Surrogate-model predictions for known or invented materials.

| Crystal | Space group | Theory | Remark | Result |
|---|---|---|---|---|
| Sr2Nb4In3Al | P-4m2 | ML-DFT-r2SCAN | - | solar absorptivity of the opaque material 44.3 % |
| SrV28Ge7As7N18 | P-6m2 | ML-DFT-r2SCAN | - | interband part of Im ε(ω) at a photon energy of 1.25 eV 32.3 |
| CaVO3 | Pm-3m | ML-r2SCAN+rVV10 | - | energy of the lowest non-ferromagnetic order relative to the ferromagnetic state 7 meV per magnetic atom |
| P4/mmm TaRu(110) on Pnnm RuAs2(001) | - | ML-r2SCAN+rVV10 with HSE06 band edges | this method failed a lab check | E_F − E_v at the interface 0.43 eV |
| MoO(OCu) | Pnma | ML-r2SCAN+U | - | energy of the lowest non-ferromagnetic order relative to the ferromagnetic state -75 meV per magnetic atom |
| Ba5In4Sn6B8N12 | P4/mmm | ML-DFT-r2SCAN | - | solar absorptivity of the opaque material 58.8 % |
| MnGa2Sb2(PO4)6 | P21/c | ML-r2SCAN+U shifted to the HSE06 gap | - | ideal solar cell efficiency for a 0.5 μm thick absorber with direct absorption only 0.1 % |
| RbCdNiS2 | Pcca | ML-r2SCAN+rVV10 and r2SCAN | - | total infrared absorption intensity 810 km/mol |
| TiNbIrPt | I-4m2 | ML-DFT-r2SCAN | - | relative change in magnetic moment per unit volumetric strain, (dM/M)/(dV/V) 4.05 |
| YbRhIn2 | Cmcm | ML-DFT-r2SCAN | - | transverse elastic wave velocity v_t 1.71 km s⁻¹ |
| Ba2SiGa | R3m | ML-r2SCAN+rVV10 | - | electronic density of states at the Fermi level N(E_F) 0.548 per eV per atom |
| DyMoP2Se6 | P1 | ML-r2SCAN+rVV10 | - | inverse volume compressibility 26 GPa |
| TiCr2Si6 | R-3m | ML-DFT-r2SCAN | - | electronic density of states at the Fermi level N(E_F) 0.276 per eV per atom |
| Cs4H12Cl2PdS2 | P2_1/c | ML-r2SCAN+SOC | - | spin-orbit-induced spin splitting in the conduction band 0.0 meV |
| BaTmSn4O7 | P1 | ML-r2SCAN+U | - | ρ 6.47 g/cc |
| Au4Sn3Ge | Pm | ML-DFT-r2SCAN | - | resistivity × MFP, worst axis 14.4 ×10⁻¹⁶ Ω m² |